Machine-learning estimates, not calculations

estimated r2SCAN+rVV10 gives a Cu (110)/Ca₂Si (001) stack (remark: this method failed a lab check: work of separation) an ideal work of separation of 1.94 J/m2.
estimated r2SCAN+rVV10 predicts that P63/mmc YSF(10-10) on Pnma Nd2S3(101) has an ideal work of separation of 0.9 J/m2.